Estimated by a model fitted to DFT

Calculations on emplectite BiCuS₂(001) with a hexagonal ZnS(101̄0) [4H polytype] overlayer with ML-r2SCAN+rVV10 yield a work of separation of 0.6 J/m².

With ML-r2SCAN+rVV10, we obtain for cubic CsPbCl₃(100) with a trigonal ZrTe₂(0001) overlayer (remark: this method failed a lab check: work of separation) a work of separation of 0.2 J/m².

Calculations on an Al(001) coating on Nb₂O₅(111) with ML-r2SCAN+rVV10 (remark: this method failed a lab check: a work of adhesion's change between two substrates) yield a work of separation of 1.4 J/m².

Calculations on tetragonal AcOCl(001) with a rhombohedral Ti₈C₅(011̄2) overlayer with ML-r2SCAN+rVV10 (remark: this method failed a lab check: work of separation) yield a work of separation of 0.5 J/m².

Calculations on cubic SrMg(100) with a hexagonal MoN(101̄0) overlayer with ML-r2SCAN+rVV10 yield a work of separation of 2.3 J/m².

Calculations on cubic LaPb₃(100) with a fcc Al(100) overlayer with ML-r2SCAN+rVV10 yield a work of separation of 1.5 J/m².

Calculations on rhombohedral RhF₃(0001) with a C15 YNi₂(111) overlayer with ML-r2SCAN+rVV10 (remark: this method failed a lab check: work of separation) yield a work of separation of 6 J/m².

With ML-r2SCAN+rVV10, we obtain for rhombohedral LaCuO₃(011̄2) with a fcc Al(100) overlayer a work of separation of 7.2 J/m².